Machine-learning estimates, not calculations

ML-r2SCAN+rVV10 predicts that the antifluorite Ir₂P (100)/hexagonal Tc (0001) interface has an interfacial work of separation of 5.69 J/m2.
ML-r2SCAN+rVV10 gives the monoclinic HfSe₃ (001)/cubic BaO (100) interface an interfacial work of separation of 0.43 J/m2.
ML-r2SCAN+rVV10 gives BaO (001) with a Sr (111) overlayer (remark: this method failed a lab check: a work of adhesion's change between two substrates) an interfacial work of separation of 0.66 J/m2.
ML-r2SCAN+rVV10 predicts that Pnma PdGe(101) on Pnma AlO2H(100) (remark: this method failed a lab check: work of separation) has an interfacial work of separation of 0.49 J/m2.
ML-r2SCAN+rVV10 predicts that the hexagonal Tb (0001)/cubic V₃Sb (111) interface has an interfacial work of separation of 3.37 J/m2.
ML-r2SCAN+rVV10 gives the hexagonal LaZn₅ (101̄0)/trigonal MgO₂H₂ (0001) interface (remark: this method failed a lab check: work of separation) an interfacial work of separation of 0.82 J/m2.
ML-r2SCAN+rVV10 gives the L10 NbIr (110)/cubic KMgF₃ (100) interface (remark: this method failed a lab check: work of separation) an interfacial work of separation of 1.11 J/m2.
ML-r2SCAN+rVV10 predicts that the rock-salt NiO (100)/orthorhombic CaCl₂ (010) interface has an interfacial work of separation of 0.37 J/m2.
ML-r2SCAN+rVV10 predicts that the hexagonal LaCu₂ (101̄0)/tetragonal CoSn₂ (101) interface has an interfacial work of separation of 2.25 J/m2.
ML-r2SCAN+rVV10 gives CoSi (001) with a Bi (0001) overlayer (remark: this method has passed no lab check, and failed one on pairs that react) an interfacial work of separation of 1.02 J/m2.
ML-r2SCAN+rVV10 gives the tetragonal CoSn₂ (100)/cubic CoSi₂ (110) interface an interfacial work of separation of 1.81 J/m2.
ML-r2SCAN+rVV10 predicts that P4/nmm TaMoN(001) on I4/mmm Ba2ZrO4(001) (remark: this method failed a lab check: work of separation) has an interfacial work of separation of 1.1 J/m2.
ML-r2SCAN+rVV10 gives Pnma Nb2C(100) on P6/mmm ZrB2(10-11) an interfacial work of separation of 3.22 J/m2.
ML-r2SCAN+rVV10 gives Fm-3m Pt(100) on Pnma CuSbS2(001) (remark: this method failed a lab check: work of separation) an interfacial work of separation of 2.31 J/m2.
ML-r2SCAN+rVV10 gives MoO₃ (100) with a Ni (001) overlayer (remark: this method failed a lab check: a work of adhesion's change between two substrates) an interfacial work of separation of 1.65 J/m2.
ML-r2SCAN+rVV10 gives the TiO₂ (100) (P4₂/mnm)/trigonal SrMg₂Sb₂ (101̄1) interface an interfacial work of separation of 0.64 J/m2.
ML-r2SCAN+rVV10 predicts that anatase-type TiO₂ (001) with an Au (111) overlayer (remark: this method failed a lab check: a work of adhesion's change between two substrates) has an interfacial work of separation of 0.64 J/m2.
ML-r2SCAN+rVV10 gives the α-V₃S (110)/cubic Cu₃VS₄ (110) interface (remark: this method failed a lab check: work of separation) an interfacial work of separation of 1.53 J/m2.
ML-r2SCAN+rVV10 predicts that the tetragonal V₃B₂ (110)/hexagonal Hf (101̄1) interface has an interfacial work of separation of 4.95 J/m2.
ML-r2SCAN+rVV10 predicts that the hexagonal NbB₂ (0001)/hexagonal ScTe (101̄0) interface has an interfacial work of separation of 1.66 J/m2.
ML-r2SCAN+rVV10 gives the trigonal BaMg₂P₂ (101̄1)/hexagonal BaAgP (101̄0) interface an interfacial work of separation of 0.8 J/m2.
ML-r2SCAN+rVV10 predicts that the trigonal ZrTe₂ (0001)/tetragonal NbTe₄ (100) interface has an interfacial work of separation of 0.29 J/m2.
ML-r2SCAN+rVV10 gives P4/mbm Nb3Si2(110) on I4/mmm Y2BiO2(101) an interfacial work of separation of 2.07 J/m2.
ML-r2SCAN+rVV10 gives the orthorhombic Ag₃AsS₄ (010)/trigonal Ho₂O₂Se (0001) interface an interfacial work of separation of 0.58 J/m2.